Neural-network predictions for real and hypothetical materials (not simulated directly).

crystal  space group  functional  direct absorption coefficient at 589 nm [per μm]
C₄H₁₄I₆N₂In  P2₁/c, No. 14  ML-r²SCAN shifted to the HSE06 gap + spin-orbit coupling  0
Bi₅NiSe₈  C2, No. 5  ML-r²SCAN shifted to the HSE06 gap  28